Machine-learning estimates for possibly hypothetical materials:

Formula, Space group, Case, Theory, Remark, Result
RbPaAs₂, R-3m, arsenic vacancy, ML-HSE06, further charges may be stable, donor level (+/0) above E_v 1.38 eV
CaMgAl4, P6/mmm, (10-13) surface, ML-r2SCAN, -, WF 3.62 eV
HfSnO4, C2/m, (001) surface, ML-RPBE, -, N adsorption energy (RPBE) 2.80 eV
Dy2Rh3Al, R-3m, (10-14) surface, ML-r2SCAN, -, specific surface energy 1.74 J/m²